Surrogate-model predictions

NdCd(110) (Pm-3m)/Hf(0001) (P6_3/mmc) junction by surrogate r2SCAN+rVV10 → work of separation 2.62 J/m²
F-43m AlSb(111)A on Pnma SrCaSn(001) by surrogate r2SCAN+rVV10 → work of separation 1.11 J/m²
Li(110)/Mo2N(001) by surrogate r2SCAN+rVV10 (remark: this method has passed no lab check, and failed one on pairs that react) → work of separation 2.29 J/m²
Pd3S(001) (Cmcm)/NdGaO3(100) (Pnma) junction by surrogate r2SCAN+rVV10 (remark: this method failed a lab check: work of separation) → work of separation 1.49 J/m²